# Estimates from a network trained on simulations for real and hypothetical materials (not first-principles results)

Ca3ThFe4N8 (P-6) was studied in ML-r²SCAN, where its heat of formation equals -0.7 eV/atom. a barium titanate/lead zirconate heterostructure, (001) orientation, at the in-plane lattice constant of La₀.₅Bi₀.₅LuO₃ was studied in an ML model of a dielectric-dependent hybrid + SOC (remark: this method failed a lab check), where its VBM of the first layer relative to the second layer equals -0.4 eV. the (100) niobium oxydichloride surface (C2, no. 5) was studied in ML-r2SCAN+rVV10, where its ionization potential equals 6.2 eV. Within ML-r2SCAN+rVV10, non-crystalline Si:H (25 at.% H, ρ = 2.662 g/cm³) (remark: a learned potential made the glass) is found to have an elastic modulus of 135 GPa. Na₃Gd₄Dy₄O₁₆ (sodium gadolinium dysprosium oxide) (P1̄, no. 2) was studied in ML-r²SCAN (remark: 4f levels left out), where its predicted bandgap equals 1.8 eV. Within ML-r2SCAN with HSE06 band edges, F at the O position (F_{O}) in indium(III) nitrate (Cc, no. 9) (remark: further charges may be stable) is found to have a transition level ε(0/-) measured from the VBM of 2.8 eV. the (110) lithium hydride surface (F4̄3m, no. 216) was studied in ML-r²SCAN, where its surface formation energy equals 0.5 J/m^2. an Al₀.₉₃₇₅Ga₀.₀₆₂₅As₀.₉₃₇₅Sb₀.₀₆₂₅/In₀.₀₆₂₅Al₀.₇₅Ga₀.₁₈₇₅As₀.₈₁₂₅P₀.₁₈₇₅ heterostructure, (110) orientation, at the in-plane lattice constant of GaAs was studied in ML-HSE06 + SOC (remark: this method failed a lab check), where its VBM of the first layer relative to the second layer equals 0.1 eV. Within ML-r2SCAN+rVV10, amorphous Y13Se69S18 (remark: a learned potential made the glass) is found to have a mass per unit volume of 4.1 g/cc. intermetallic SrMg₁₀Pd₂ (Fmmm, no. 69) was studied in ML-r²SCAN, where its bulk modulus B equals 46 GPa. PbP₄Se₇ (P3̄m1, no. 164) was studied in ML-r2SCAN+rVV10, where its shear modulus of elasticity equals 22 GPa. Within ML-r²SCAN, Ba3AsP2 (P-62m) is found to have a bulk modulus B of 37 GPa. the disilicon dinitride oxide (110)–potassium(110) interface was studied in ML-r2SCAN+rVV10 with HSE06 band edges, where its n-type Schottky barrier equals 3.1 eV. Within ML-r²SCAN, TmGdB₂O₆ (R3̄, no. 148) is found to have a heat of formation of -3.3 eV/atom. 1L-WSe₂ supported on platinum(111) was studied in ML-r2SCAN+rVV10 with HSE06 band edges (remark: this method failed a lab check), where its n-type Schottky barrier equals 1.2 eV. Sn₂Zn₆Al₃Cs₈N₃O₁₄ (Cmc2₁, no. 36) was studied in ML-r²SCAN, where its m_e* equals 0.4 m_0. A neutral vacant Cu site (Va_{Cu}) in CuHg₂GaS₄ (copper mercury gallium sulfide) (I4̄2m, no. 121) (copper-rich environment) was studied in ML-r²SCAN, where its formation energy E_f equals 0.8 eV. Within ML-r2SCAN+rVV10, Al(111) on TaC(110) (rock salt structure) (remark: this method failed a lab check) is found to have a work of separation of 3.6 J/m^2. Hg0.625Mg0.375Te/Cd0.125Mg0.875Te on CdTe(001) was studied in ML-HSE06 + SOC (remark: this method failed a lab check), where its VBM of the first layer relative to the second layer equals 0.7 eV. Within ML-r²SCAN, the (10-10) surface of MgMoP2 (P63/mmc) is found to have an ionization potential of 4.1 eV. the (113) intermetallic TiFe₄ surface (Fmmm, no. 69) was studied in ML-r²SCAN, where its surface formation energy equals 2.4 J/m^2. non-crystalline silicon aluminum strontium oxide (Al/(Si+Al+Sr) = 0.16, Sr/(Si+Al+Sr) = 0.06) was studied in ML-r²SCAN (remark: a learned potential made the glass), where its predicted band gap E_g including band-tail states equals 4.7 eV. Within ML-r²SCAN, the (101) GaZnClSe surface (I2₁2₁2₁, no. 24) is found to have a surface formation energy of 0.2 J/m^2. Within ML-r2SCAN+rVV10, cubic silicon(110) with a hexagonal praseodymium(0001) overlayer, coincidence cell 3 (remark: this method failed a lab check) is found to have a work of separation of 2.9 J/m^2.